Estimates, from a fitted model

# ML-estimated a-axis lattice constant [Angstrom]; ML-estimated highest optical phonon frequency [cm⁻¹]; ML-estimated shear modulus [GPa]; ML-estimated Debye θ [K]
CsTl3F10 (P6_3mc, no. 186): 8.54 502 16.5 193
TiSi2Sc2Ir5 (P4/mbm, no. 127): 8.76 410 114 348
Si5Bi3 (I4/mcm, no. 140): 7.54 400 26.8 216
Rb2Ba6Cr2Ru2O17 (P6_3/mmc, no. 194): 6.153 886 28.4 284
ordered K0.5Rb0.5F3 (R-3, no. 148): 7.26 621 7.0 195
B2CuSe4 (Fd-3m, no. 227): 8.74 612 33.9 288
ErPdSi (P6_3/mmc, no. 194): 6.251 321 58 294
ordered Rb1.5Na0.5CrS4 (P-3m1, no. 164): 7.84 530 8.1 193
K3InO (Pm-3m, no. 221): 5.695 239 12.0 220
Ba5Sm8Zn4O21 (I4/m, no. 87): 8.13 615 61 369
Nd2Ti3Si4 (P4_12_12, no. 92): 7.08 422 69 447
CaNdCuO2(BO3) (P4bm, no. 100): 4.597 1170 62 461
Hf4Ir2Cu (Fd-3m, no. 227): 10.72 245 56 221
Hf2S3 (R-3): 6.192 352 51 304
Li3NdSb2 (P-3m1, no. 164): 4.566 332 33.9 299
Ca0.17Ba0.83Zn1.96P2 (I4/mmm, no. 139): 4.042 313 34.9 316